Estimates from a network trained on simulations for possibly hypothetical materials.

Mn6ZnB6 in Cmmm, no. 65, (001) facet | ML-r2SCAN | surface energy per unit area 1.99 J/m2
amorphous Al–Si–O–N (30.8 at.% Al, 9.2 at.% Si, 51 at.% O and 9 at.% N) | ML-r2SCAN+rVV10 (remark: a learned potential made the glass) | formation energy E_f -2.84 eV per atom
NbAuIr2 in P4/mmm, (111) surface | ML-r2SCAN | S adsorption energy (r2SCAN) -2.37 eV
amorphous Ba2P2O5/4H-SiC | ML-r2SCAN with hybrid band edges (remark: a learned potential made the glass; this method failed a lab check) | conduction band offset E_c(Ba2P2O5) − E_c(4H-SiC) 1.72 eV
KNbO3/KNb0.5Ta0.5O3 heterostructure, (001) orientation, at the in-plane lattice constant of K0.5Na0.5TaO3 | an ML model of a dielectric-dependent hybrid+SOC (remark: this method failed a lab check) | valence band offset E_v(KNbO3) − E_v(KTa0.5Nb0.5O3) 0.10 eV
GaAs0.1875Sb0.8125/Si0.75Ge0.25 on Ge(110) | ML-HSE06+SOC (remark: this method failed a lab check) | valence band offset E_v(GaAs0.1875Sb0.8125) − E_v(Si0.75Ge0.25) 0.89 eV
Pd15SnB8 in Cm, no. 8 | ML-r2SCAN | bulk modulus 173 GPa
TiRu(110) (Pm-3m)/Ag2GeO3(011) (P2_12_12_1) stack | ML-r2SCAN+rVV10 with HSE06 band edges (remark: this method failed a lab check) | E_c − E_F at the interface -0.14 eV
amorphous AsTe (atomic ratio As:Te = 62:38) | ML-r2SCAN+D3 (remark: a learned potential made the glass) | predicted band gap (tail states excluded) 1.07 eV
Na5V4N8 in P1, no. 1 | ML-PBEsol | bulk modulus 72 GPa
C17H16O4 in P1, no. 1 | ML-r2SCAN | high-frequency dielectric constant ε_∞ (r2SCAN) 2.83
Tc(0001) (P6_3/mmc)/AlNbO4(001) (C2/m) interface | ML-r2SCAN+rVV10 (remark: this method failed a lab check) | work of interfacial separation 1.27 J/m2
Bi3GaSe2 in P-3m1, no. 164, neutral Se vacancy, Se-rich | ML-r2SCAN | ΔE_f 1.75 eV
NiTiO3(10-11) (R-3)/Ca3VN3(100) (Cmcm) interface | ML-r2SCAN+rVV10 (remark: this method failed a lab check) | work of interfacial separation 1.55 J/m2
amorphous Si–Y–Al–O–N (29.9 at.% Si, 4.4 at.% Y, 2.6 at.% Al, 48.6 at.% O and 14.5 at.% N) | ML-r2SCAN (remark: a learned potential made the glass) | predicted bandgap with tail states 3.75 eV
Y4Co5Ru in C2 | ML-r2SCAN | electron-phonon resistivity at 300 K 99 μΩ-cm
HoGaPO in P6_3/mmc, no. 194, interstitial H | an ML model of the study of a defect (r2SCAN, against HSE06's band edges) (remark: further charges may be stable) | defect formation energy E_f (E_F at midgap, most favorable chemical potentials) 1.01 eV
amorphous Y–Si–Ta–O–N (26.4 at.% Y, 9.9 at.% Si, 3.2 at.% Ta, 47.2 at.% O and 13.3 at.% N) | an ML model of a learned potential | density (d) 4.98 g/cm³
ZrRhSi in P-62m, (10-10) surface | ML-PBEsol | vacuum work function 3.89 eV
Nd2WO6 in C2/c, no. 15, migration of the O vacancy, ion charge: -2, path: the easiest | ML-r2SCAN on a learned potential's paths | activation barrier for hopping 0.76 eV
face-centered cubic Os, dilute Rh solute | ML-r2SCAN | enthalpy of dissolution of the solute from its elemental form 0.19 eV
La3YSe6 in Pnnm, no. 58 | ML-GW (G₀W₀@r2SCAN) | predicted band gap 1.50 eV
Hf5Te4(100) (I4/m)/ScRh3(100) (Pm-3m) interface | ML-r2SCAN+rVV10 (remark: this method failed a lab check) | work of interfacial separation 2.64 J/m2
amorphous B2Si2O7/Ga2AsP | ML-r2SCAN with hybrid band edges (remark: a learned potential made the glass; this method failed a lab check) | conduction band offset E_c(B2Si2O7) − E_c(Ga2AsP) 3.83 eV
CrMoSbO6 in P4_2nm, no. 102 | ML-r2SCAN+U | predicted band gap 1.58 eV
LiCdGaO3 in Cm, (112) surface | ML-r2SCAN | surface energy per unit area 1.06 J/m2
MgSc2MoO6 in P1, no. 1 | ML-r2SCAN+U+rVV10 | bulk modulus 178 GPa
LuBrCl in P3m1 | ML-r2SCAN+rVV10 | effective mass of electrons 1.16 m_e
LiF(001) with a Rh(111) overlayer | ML-r2SCAN+rVV10 with HSE06 band edges | E_c − E_F at the interface 6.52 eV
Ag(110)/α-In2Se3 monolayer (octahedral In down) | ML-r2SCAN+rVV10 | unrelaxed work of separation W_sep 0.91 J/m2
Pt3Fe2O2 in R-3m, no. 166 | ML-r2SCAN | free-carrier plasma frequency 3.72 eV
Tl(10-10)/SnSe monolayer | ML-r2SCAN+rVV10 with HSE06 band edges (remark: this method failed a lab check) | E_c − E_F at the interface 0.50 eV